Rough figures, taken from calculations and perturbed at random

Task: estimate the approximate HSE06 result for the Al–La complex (AlHf–LaHf) in baddeleyite-type HfO2 (remark: the host may rearrange around Al_Hf–La_Hf(0)).
Answer: E_bind for Al_Hf[0] + La_Hf[0] -> (Al_Hf-La_Hf)[0] (positive if bound) 2.38 eV